Estimated by a model fitted to DFT

[surrogate r2SCAN+rVV10] TaMoN (001) with an Ag₂F (011̄1) overlayer: work per unit area to separate the interface into two free surfaces = 2.18 J m-2
[surrogate r2SCAN+rVV10] LaCuO₂ (112̄0) with a Cr₃C₂ (001) overlayer (remark: this method failed a lab check: work of separation): work per unit area to separate the interface into two free surfaces = 1.33 J m-2
[surrogate r2SCAN+rVV10] TaN (112̄0) (P6̄2m) with a RuB₂ (001) overlayer: work per unit area to separate the interface into two free surfaces = 3.01 J m-2
[surrogate r2SCAN+rVV10] YAg (110) with an Au (100) overlayer: work per unit area to separate the interface into two free surfaces = 3.03 J m-2